Values estimated by a neural network for known or invented materials (not first-principles results).

* La8Co3Pt (space group C2/m): ML-DFT (r2SCAN) mean linear thermal expansion at 300 K 9.6 ppm/K